Estimated by a model fitted to DFT

When Be on Si's site next to vanadium (V, which isn't a vacancy) on Si's site in 4H-SiC in P63mc is calculated with surrogate HSE06 hybrid DFT (remark: shallow levels aren't counted), the transition level above valence band (0/-1) is 0.65 eV.
We ran surrogate HSE06 hybrid DFT on interstitial Co adjacent to interstitial Mn in monoclinic zirconium(IV) oxide (remark: shallow levels aren't counted) and found that its transition level above valence band (+4/+3) is 2.23 eV.
When C at the Hf position adjacent to P at the O position in hafnium(IV) oxide (HfO₂) in Pca2₁, orthorhombic is calculated with ML-predicted HSE06 hybrid DFT (remark: shallow levels aren't counted), the transition level above valence band (+7/+5) is 1.14 eV.
When Ag at the Ga position adjacent to the O self-interstitial in monoclinic gallium sesquioxide is calculated with ML-HSE06 hybrid DFT (remark: shallow levels aren't counted), the transition level above valence band (-2/-4) is 3.87 eV.